Q: What does ML-r2SCAN meta-GGA give for Bi6InSr2 (No. 164)?
A: The bulk modulus K is 39.7 GPa.

Task: estimate the ML-r2SCAN+rVV10 with HSE06 band edges result for ScPtSb(100) on a K3Sb(10-11) substrate.
Answer: valence-band edge of ScPtSb above that of K3Sb 1.15 eV

Q: What does ML-r2SCAN+rVV10 give for LaS(100) deposited on MnO2(101) (remark: this method failed a lab check)?
A: The interface separation energy is 3.48 J/m2.

Q: What does ML-r2SCAN meta-GGA give for La4Y2Ti3V15 (P4/mmm)?
A: The plasma energy ħω_p is 2.05 eV.

Q: What does an ML model of a learned potential give for amorphous Ga15Ge23Se62?
A: The density ρ is 4.40 g/cm^3.

Q: What does ML-r2SCAN meta-GGA give for the (100) facet of Ga6In5Zn5 (No. 107)?
A: The surface energy is 0.52 J/m2.

Q: What does ML-HSE06+SOC give for an InxAl1−xAs (x = 0.3125)/In0.9375Al0.0625As0.25P0.75 heterostructure (substrate: InP(001)) (remark: this method failed a lab check)?
A: The valence-band edge of In0.3125Al0.6875As above that of In0.9375Al0.0625As0.25P0.75 is 0.04 eV.

Task: estimate the ML-r2SCAN meta-GGA result for Mg3RhGa4 (C2/m).
Answer: G-modulus 30.5 GPa

Q: What does ML-RPBE give for the (112) facet of Co2RhTi (No. 123)?
A: The RPBE adsorption energy of O is -1.02 eV.

Q: What does ML-r2SCAN meta-GGA give for the (001) surface of Si2B2Rh5 (Pnma)?
A: The surface energy is 1.81 J/m2.

Task: estimate the ML-r2SCAN with HSE06 band edges result for TiAl2 on N-terminated diamond(001) (remark: this method failed a lab check).
Answer: electron barrier height 3.30 eV

Q: What does ML-G0W0 with spin-orbit coupling give for AlO32Sb7V8 (No. 8)?
A: The predicted band-gap energy is 3.44 eV.

Task: estimate the ML-r2SCAN meta-GGA result for AuMo on amorphous Al2O3 (remark: a learned potential made the glass; this method failed a lab check).
Answer: effective workfunction Φ_eff 4.51 eV

Q: What does ML-r2SCAN meta-GGA give for Ba3Au on amorphous HfO2 (remark: a learned potential made the glass; this method failed a lab check)?
A: The effective workfunction Φ_eff is 3.24 eV.

Task: estimate the ML-r2SCAN+rVV10 result for the (150) surface of MgZnSb4 (F222).
Answer: E_vac − E_VBM 4.75 eV

Q: What does ML-HSE06 hybrid DFT give for the (110) facet of cubic CaF2 (from the bulk band edges)?
A: The E_vac − E_VBM is 8.75 eV.